ML-HSE06+SOC predicts that the Sn0.03125Si0.96875/Sn0.125Si0.875 heterojunction (substrate: Si(001)) (remark: this method failed a lab check) has a hole barrier from the first layer into the second of -0.4 eV.
ML-HSE06+SOC predicts that the In0.6875Al0.0625Ga0.25As/Al0.375In0.625P heterojunction (substrate: InP(110)) (remark: this method failed a lab check) has a hole barrier from the first layer into the second of 0.6 eV.
ML-HSE06+SOC gives the Ga0.25Al0.75P/Zn0.5Mg0.5S0.5Se0.5 heterojunction (substrate: GaAs(110)) (remark: this method failed a lab check) a hole barrier from the first layer into the second of 1.0 eV.
ML-HSE06+SOC gives the Al0.875In0.125P/GaP heterojunction (substrate: GaAs(001)) (remark: this method failed a lab check) a hole barrier from the first layer into the second of -0.6 eV.
ML-HSE06+SOC gives the Ga0.3125Al0.6875As/Al0.9375Ga0.0625As0.5P0.5 heterojunction (substrate: AlP(001)) (remark: this method failed a lab check) a hole barrier from the first layer into the second of 0.5 eV.
ML-HSE06+SOC gives the GaP/Al0.8125In0.1875P heterojunction (substrate: GaAs(001)) (remark: this method failed a lab check) a hole barrier from the first layer into the second of 0.6 eV.
ML-HSE06+SOC predicts that the In0.25Ga0.75As0.1875Sb0.8125/Ga0.4375Al0.5625Sb heterojunction (substrate: GaSb(001)) (remark: this method failed a lab check) has a hole barrier from the first layer into the second of 0.2 eV.
ML-HSE06+SOC predicts that MgS0.5625Te0.4375/In0.5625Al0.4375As0.5625P0.4375 on InP(110) (remark: this method failed a lab check) has a hole barrier from the first layer into the second of -0.7 eV.
ML-HSE06+SOC predicts that the GaSb0.5As0.5/In0.6875Al0.125Ga0.1875As0.1875P0.8125 heterojunction (substrate: In0.875Al0.125As(001)) (remark: this method failed a lab check) has a hole barrier from the first layer into the second of 0.6 eV.
ML-HSE06+SOC predicts that the AlP0.6875As0.3125/Ga0.3125Al0.6875As heterojunction (substrate: GaAs(001)) (remark: this method failed a lab check) has a hole barrier from the first layer into the second of -0.4 eV.
ML-HSE06+SOC gives the Sn0.0625Si0.9375/Ge0.125Si0.875 heterojunction (substrate: Si0.625Ge0.375(001)) (remark: this method failed a lab check) a hole barrier from the first layer into the second of 0.0 eV.
ML-HSE06+SOC gives Al0.3125Ga0.6875As0.75P0.25/CdS0.75Se0.25 on GaAs(001) (remark: this method failed a lab check) a hole barrier from the first layer into the second of 0.9 eV.